# Predictions of a model fitted to DFT for possibly hypothetical materials

* Im-3m Li(110) on P21/c Ba2TiO4(010): ML-r²SCAN+rVV10 with HSE06 band edges (remark: this method failed a lab check) Schottky barrier Φ_p 4.6 eV
* aluminum phosphate (0001) [P3121] with a Hf3AlN(010) [Cmcm] overlayer: ML-r²SCAN+rVV10 with HSE06 band edges (remark: this method failed a lab check) Schottky barrier Φ_p 5.6 eV
* yttrium borate (100) [Cmcm] with a ruthenium dioxide (100) [P42/mnm] overlayer: ML-r²SCAN+rVV10 with HSE06 band edges (remark: this method failed a lab check) Schottky barrier Φ_p 2.7 eV
* sodium phosphide (0001) [P63/mmc] with a PrPt2(111) [Fd-3m] overlayer: ML-r²SCAN+rVV10 with HSE06 band edges (remark: this method failed a lab check; 4f levels left out) Schottky barrier Φ_p 1.4 eV
* Pm-3m MgPd(100) on Fd-3m CoAl2O4(110), fit 2: ML-r²SCAN+rVV10 with HSE06 band edges (remark: this method failed a lab check) Schottky barrier Φ_p 2.5 eV
* cesium hexafluorogermanate (111) [Fm-3m] with a titanium silicon carbide (0001) [P63/mmc] overlayer: ML-r²SCAN+rVV10 with HSE06 band edges (remark: this method failed a lab check) Schottky barrier Φ_p 7.8 eV
* Fm-3m Pb(111) on P-43m Cu3VS4(110): ML-r²SCAN+rVV10 with HSE06 band edges (remark: this method failed a lab check) Schottky barrier Φ_p 1.1 eV
* Ag2BaSnS4(010) [I222] with a TaNi2(110) [I4/mmm] overlayer, lattice match 2: ML-r²SCAN+rVV10 with HSE06 band edges (remark: this method failed a lab check) Schottky barrier Φ_p 0.4 eV
* barium peroxide (001) [I4/mmm] with a hafnium disilicide (010) [Cmcm] overlayer: ML-r²SCAN+rVV10 with HSE06 band edges (remark: this method failed a lab check) Schottky barrier Φ_p 1.9 eV
* germanium dioxide (110) [P42/mnm] with a chromium(100) [Im-3m] overlayer: ML-r²SCAN+rVV10 with HSE06 band edges (remark: this method failed a lab check) Schottky barrier Φ_p 3.4 eV
* Fddd TiSi2(111) on R-3c MgCO3(10-14): ML-r²SCAN+rVV10 with HSE06 band edges (remark: this method failed a lab check) Schottky barrier Φ_p 4.6 eV
* Cu2CdSiS4(010) [Pmn21] with a HfIr3(100) [Pm-3m] overlayer: ML-r²SCAN+rVV10 with HSE06 band edges (remark: this method failed a lab check) Schottky barrier Φ_p 1.1 eV
* potassium magnesium hydride (110) [Pm-3m] with a Gd2BiO2(001) [I4/mmm] overlayer: ML-r²SCAN+rVV10 with HSE06 band edges (remark: this method failed a lab check; 4f levels left out) Schottky barrier Φ_p 3.0 eV
* aluminum nitride (10-10) [P63mc] with a chrome carbide (100) [Pnma] overlayer: ML-r²SCAN+rVV10 with HSE06 band edges (remark: this method failed a lab check) Schottky barrier Φ_p 3.0 eV
* Im-3m Mo(100) on R-3c TeO3(01-12), fit 4: ML-r²SCAN+rVV10 with HSE06 band edges (remark: this method failed a lab check) Schottky barrier Φ_p 3.4 eV
* strontium cyanamide (01-12) [R-3m] with a hafnium(0001) [P63/mmc] overlayer: ML-r²SCAN+rVV10 with HSE06 band edges (remark: this method failed a lab check) Schottky barrier Φ_p 3.4 eV
* Ba2ZrO4(001) [I4/mmm] with a chromium(100) [Im-3m] overlayer: ML-r²SCAN+rVV10 with HSE06 band edges (remark: this method failed a lab check) Schottky barrier Φ_p 4.2 eV
* SnF3(100) [Fm-3m] with a niobium nitride (100) [Fm-3m] overlayer: ML-r²SCAN+rVV10 with HSE06 band edges (remark: this method failed a lab check) Schottky barrier Φ_p 3.2 eV
* thallium fluoride (100) [Pbcm] with a Ti5Se4(110) [I4/m] overlayer: ML-r²SCAN+rVV10 with HSE06 band edges (remark: this method failed a lab check) Schottky barrier Φ_p 3.0 eV
* copper(I) bromide (110) [F-43m] with a nickel antimonide (10-10) [P63/mmc] overlayer: ML-r²SCAN+rVV10 with HSE06 band edges (remark: this method failed a lab check) Schottky barrier Φ_p 0.8 eV
* cesium peroxide (011) [Immm] with an iridium(111) [Fm-3m] overlayer: ML-r²SCAN+rVV10 with HSE06 band edges (remark: this method failed a lab check) Schottky barrier Φ_p 0.7 eV
* terbium oxytelluride (103) [I4/mmm] with a tungsten diboride (0001) [P63/mmc] overlayer: ML-r²SCAN+rVV10 with HSE06 band edges (remark: this method failed a lab check; 4f levels left out) Schottky barrier Φ_p 1.4 eV
* TaVO5(100) [Pnma] with a TiAlN2(001) [P4/mmm] [rock salt (100)] overlayer: ML-r²SCAN+rVV10 with HSE06 band edges (remark: this method failed a lab check) Schottky barrier Φ_p 3.2 eV
* lanthanum oxysulfide (0001) [P-3m1] with a magnesium(0001) [P63/mmc] overlayer: ML-r²SCAN+rVV10 with HSE06 band edges (remark: this method failed a lab check) Schottky barrier Φ_p 3.3 eV